PtZn/ZnO (0001) Schottky junction by ML-r2SCAN -> interface energy 1.29 J/m²
YSi on diamond(111) by ML-r2SCAN -> interface energy 3.05 J/m²
Yb on diamond(111) by ML-r2SCAN -> interface energy 2.67 J/m²
CuAl2/Cd2SeTe (110) Schottky junction by ML-r2SCAN -> interface energy 0.73 J/m²
ScPt/β-Ga2O3 (100) Schottky junction by ML-r2SCAN -> interface energy -3.23 J/m²
PtSb/SiGe (001) Schottky junction by ML-r2SCAN -> interface energy 0.23 J/m²
Nb2AlC on AlGaN2(000-1) by ML-r2SCAN -> interface energy -1.01 J/m²
ZrNi2Ga/BP (001) Schottky junction by ML-r2SCAN -> interface energy 0.77 J/m²
Nb5Si3/InP (001) Schottky junction by ML-r2SCAN -> interface energy 0.61 J/m²
WSi2/F-terminated diamond (110) Schottky junction by ML-r2SCAN -> interface energy -2.50 J/m²
Ti5Si3 on CdZnTe2(110) by ML-r2SCAN -> interface energy 0.98 J/m²
CrB/GaP (110) Schottky junction by ML-r2SCAN -> interface energy 2.02 J/m²
RhTe on AlGaN2(10-10) by ML-r2SCAN -> interface energy 1.81 J/m²
SrVO3/InAlP2 (001) Schottky junction by ML-r2SCAN -> interface energy -1.01 J/m²
ScPt3/H-terminated diamond (001) Schottky junction by ML-r2SCAN -> interface energy 1.94 J/m²
ZrW2 on Si(111), with segregated Al by ML-r2SCAN -> interface energy 0.07 J/m²